ML-r2SCAN+rVV10 gives Ti(0001) on top of W5Si3-type W5Si3(101) (remark: this method failed a lab check) a work of separation of 4.9 J/m². ML-r2SCAN+rVV10 predicts that Pd(001) on top of berlinite-type GaPO4(01−12) (remark: this method failed a lab check) has a work of separation of 0.9 J/m². ML-r2SCAN+rVV10 gives Fe(110) on top of C(110) (diamond type) (remark: this method failed a lab check) a work of separation of 5.2 J/m². ML-r2SCAN+rVV10 gives AgMg(110) on top of Ti-terminated Mn5Si3-type Ti5Si3(10−11) (remark: this method failed a lab check) a work of separation of 2.3 J/m². ML-r2SCAN+rVV10 gives Sb(0001) on top of FeSi-type RhSi(001) (remark: this method failed a lab check) a work of separation of 1.0 J/m². ML-r2SCAN+rVV10 gives Cu3Au(111) on top of anti-CdI2-type Nb2C(01−11) (remark: this method failed a lab check) a work of separation of 3.1 J/m². ML-r2SCAN+rVV10 gives Tl(0001) on top of anti-CdI2-type Ta2C(0001) (remark: this method failed a lab check) a work of separation of 2.3 J/m². ML-r2SCAN+rVV10 predicts that Rh(001) on top of Ta-terminated aluminium diboride-type TaB2(0001) (remark: this method failed a lab check) has a work of separation of 6.5 J/m². ML-r2SCAN+rVV10 predicts that Tl(0001) on TaN-ended Ta2N(10−11) (ε-Fe2N structure) (remark: this method failed a lab check) has a work of separation of 1.3 J/m². ML-r2SCAN+rVV10 predicts that Cr(110) on top of B-terminated aluminium diboride-type NbB2(0001) (remark: this method failed a lab check) has a work of separation of 5.0 J/m². ML-r2SCAN+rVV10 gives NiAl(110) on top of rhombohedral oxyfluoride-type YOF(0001) (remark: this method failed a lab check) a work of separation of 0.4 J/m². ML-r2SCAN+rVV10 predicts that CuAu(101) on top of C49-type ZrSi2(111) (remark: this method failed a lab check) has a work of separation of 2.3 J/m². ML-r2SCAN+rVV10 gives Ni(111) on top of rock salt-type ZrC(110) (remark: this method failed a lab check) a work of separation of 4.3 J/m². ML-r2SCAN+rVV10 gives Sb(0001) on top of tugarinovite-type MoO2(−101) (remark: this method failed a lab check) a work of separation of 0.3 J/m². ML-r2SCAN+rVV10 predicts that Pt(001) on top of N-terminated TaN(0001) (tungsten carbide type) (remark: this method failed a lab check) has a work of separation of 3.1 J/m². ML-r2SCAN+rVV10 gives CuAu(101) on top of Mn5Si3-type Ti5Si3(10−10) (remark: this method failed a lab check) a work of separation of 3.1 J/m². ML-r2SCAN+rVV10 predicts that AgMg(110) on top of V-terminated aluminium diboride-type VB2(0001) (remark: this method failed a lab check) has a work of separation of 3.2 J/m². ML-r2SCAN+rVV10 gives Zn(0001) on top of rutile-type IrO2(110) (remark: this method failed a lab check) a work of separation of 2.1 J/m². ML-r2SCAN+rVV10 gives Ni(111) on IrO2(101) (rutile structure) (remark: this method failed a lab check) a work of separation of 3.0 J/m². ML-r2SCAN+rVV10 predicts that Sc(0001) on top of Zr-terminated orthorhombic perovskite-type CaZrO3(010) (remark: this method failed a lab check) has a work of separation of 2.3 J/m². ML-r2SCAN+rVV10 predicts that CuZn(110) on top of CuAl2-type Mo2B(101) (remark: this method failed a lab check) has a work of separation of 3.6 J/m². ML-r2SCAN+rVV10 gives Ce(111) on top of tugarinovite-type WO2(111) (remark: this method failed a lab check) a work of separation of 2.7 J/m². ML-r2SCAN+rVV10 gives Ru(0001) on top of Ga2O3(010) (β-gallia type) (remark: this method failed a lab check) a work of separation of 2.4 J/m². ML-r2SCAN+rVV10 predicts that Fe(110) on IrSi(010) (MnP structure) (remark: this method failed a lab check) has a work of separation of 4.5 J/m². ML-r2SCAN+rVV10 gives Ag(111) on top of Ti-terminated aluminium diboride-type TiB2(0001) (remark: this method failed a lab check) a work of separation of 3.4 J/m². ML-r2SCAN+rVV10 gives CuPd(110) on top of Al-terminated 211 MAX-type Ti2AlC(0001) (remark: this method failed a lab check) a work of separation of 3.9 J/m². ML-r2SCAN+rVV10 predicts that Rh(001) on top of Li-terminated γ-LiAlO2-type LiAlO2(101) (remark: this method failed a lab check) has a work of separation of 1.0 J/m². ML-r2SCAN+rVV10 gives NiAl(110) on top of Ca-terminated orthorhombic perovskite-type CaZrO3(010) (remark: this method failed a lab check) a work of separation of 1.3 J/m². ML-r2SCAN+rVV10 gives Hf(0001) on top of anti-anatase-type Mo2N(001) (remark: this method failed a lab check) a work of separation of 4.4 J/m². ML-r2SCAN+rVV10 predicts that Au(111) on top of scheelite-type CaWO4(112) (remark: this method failed a lab check) has a work of separation of 0.5 J/m². ML-r2SCAN+rVV10 gives Cu3Au(111) on top of calcium hexaboride-type YB6(111) (remark: this method failed a lab check) a work of separation of 1.9 J/m². ML-r2SCAN+rVV10 gives Ag(111) on top of β-YF3-type YF3(010) (remark: this method failed a lab check) a work of separation of 0.4 J/m².